Estimates only: a machine-learned model predicted what each named method would give, and no value below is a calculation or measurement. Some random noise has been added.

With the estimated r2SCAN functional, the relaxed work of separation for an interface holding 7.5 atoms of O per square nanometre between Cu3Au(111) and IrO2(110) (rutile structure) (remark: not checked against measurements) works out to about 1.8 J/m2.
Within estimated r2SCAN+rVV10, the work of separation for Hf(0001)/Fe2P-type Pd2Si(11-21) with 10.4 atoms of B per square nanometre between film and substrate (remark: this method has passed no lab check, and failed one on pairs that react) comes to 3.1 J/m².
Checked the estimated r2SCAN work of adhesion (energy per area to part the interface into relaxed surfaces, leaving the impurity where the energy is lower) for Ir(111) bonded to HfO2(111) (baddeleyite structure) with 4.1e14 O atoms per square centimetre in between (remark: not checked against measurements) and got about 0.6 J/m2.
System: the Ag(111)/LaOBr(001) (matlockite structure) junction incorporating a sheet density of 1.3e15 S atoms per cm² (remark: not checked against measurements); functional: estimated r2SCAN; interfacial work of separation: about 0.1 J/m².
What does estimated r2SCAN give for the interface segregation energy of interstitial vanadium where PtSi (MnP type) meets Ge(110) (remark: an idealized interface)? -3.4 eV.
Based on estimated HSE06, the defect-pair binding energy (all species neutral, positive for attraction) for the Au_i defect with P occupying one Si site as its nearest neighbour in SiGe is estimated at 0.7 eV.
Evaluating the neutral complex binding energy for the nearest-neighbour pair of one As atom in place of a host Se atom and an added Zr atom on top of the layer in monolayer WSe2 with estimated HSE06 gives about 1.25 eV.
For a pair of adjacent defects in SiGe, ordered as zinc blende (the real alloy is random) comprising Ru on the Si sublattice and Sc at an interstitial site, the pair stabilization energy (energy saved by combining two neutral defects into a neutral complex) expected from estimated HSE06 is about 1.4 eV.
The estimated HSE06 number for the stepwise interstitial binding energy of an extra Pt atom between lattice sites held at the As3V complex in germanium (remark: all defects neutral) is 3.1 eV.
The estimated r2SCAN data give the work of separation (relaxed separated slabs minus the joined interface, per unit area, with the impurity on its preferred side) for the Cu(111)/rutile-type TiO2(110) stack with C at an areal density of 5.2 nm^-2 between the layers (remark: not checked against measurements) as 0.93 J/m².
In the case of monolayer WSe2 containing Na substituting for W and a single Ru adatom as nearest neighbours, the binding energy (cost of moving the two defects far apart, all species neutral) from estimated HSE06 is 3.01 eV.
What does estimated HSE06 give for the binding energy (drop in energy from two distant neutral defects to one neutral pair) of SrTiO3 containing a single Pt atom replacing Ti and an extra Ni atom between lattice sites as nearest neighbours? 2.33 eV.
For the V(110)-on-LaInO3(100) (orthorhombic perovskite structure) interface carrying 1.1e15 P atoms per square centimetre (remark: this method failed a lab check: a work of adhesion's change between two substrates), the estimated r2SCAN+rVV10 relaxed separation energy per unit area is about 1.23 J/m2.
The estimated HSE06 functional places the pair binding energy (energy of the isolated neutral defects minus that of the neutral pair) for quartz-type GeO2 with substitutional Te on the O site sitting right next to an interstitial Fe atom at about -0.29 eV.
Estimated r2SCAN | Ni at an interstitial site placed at the Ti2Cu3-on-Si(110) interface (remark: an idealized interface) | best-site segregation energy (interface minus semiconductor interior) | -1.65 eV
